Approximate values from a learned model for materials that may not exist (not first-principles results).

When non-crystalline Ga-Ta-Bi-O (cation ratio Ga:Ta:Bi = 37:37:26) is calculated with ML-r²SCAN+rVV10 (remark: a learned potential made the glass), the density is 7.19 g/cm³.
We ran ML-r²SCAN+rVV10 on non-crystalline arsenic-tellurium-selenium (2 at.% As, 57 at.% Te and 41 at.% Se) (remark: a learned potential made the glass) and found that its density is 5.24 g/cm³.